YOF (0001) [R-3m] on PbBrF (001) [P4/nmm] / ML-r2SCAN+rVV10 with HSE06 band edges / valence band offset E$_v$(YOF) − E$_v$(PbBrF) 0.26 eV
RuIrSi$_2$ (space group Cm) / ML-DFT-r2SCAN / free-carrier plasma frequency 4.28 eV
monolayer PdSe2 on Os(0001) / ML-r2SCAN+rVV10 / unrelaxed W$_{sep}$ 3.63 J m-2
BaSrIn$_3$BiRh (space group Pnma), (001) facet / ML-r2SCAN+rVV10 / work function φ 2.88 eV
In$_6$H$_{10}$Ir$_2$O$_2$ (space group I4$_1$/amd) / ML-r2SCAN+rVV10 / formation energy from the elements -0.33 eV per atom
amorphous silicon-antimony-selenium (4 at.% Si, 41 at.% Sb and 55 at.% Se) / ML-r2SCAN+D3 (remark: a learned potential made the glass) / formation energy per atom -0.18 eV per atom
Ag$_2$Mg$_2$Se$_3$ (space group I-4m2) / ML-r2SCAN+rVV10 / shear modulus of elasticity 13.5 GPa
ScBO3 (space group C2/c) / ML-DFT-HSE06 / electronic dielectric constant 3.53